These calculated values have been blurred a little, so none is exact

- bixbyite Sc2O3, tungsten hopping between interstitial positions, 2+ charge state, unpaired electrons: 2: approximate HSE migration barrier (in all three dimensions) 3.13 eV
- hafnium oxide HfO2 [No. 29], oxygen vacancy: approximate HSE transition level above valence band (-1/-2) 5.41 eV
- In2O3 [Ia-3], C migration by the interstitial mechanism, bixbyite, charge +4: approximate r²SCAN migration barrier (in all three dimensions) 1.55 eV
- 2H-WSe2, chlorine dopant on a selenium site adjacent to a phosphorus dopant on a selenium site: approximate HSE binding energy (positive if they attract) (Cl_Se(+1) + P_Se(-1) → Cl_Se–P_Se(0)) 0.17 eV